# Neural-network predictions

When orthorhombic Rh₃MnTi₂ (space group Pmmm, No. 47) is calculated with ML-r2SCAN+rVV10, the estimated band gap is 0.00 eV.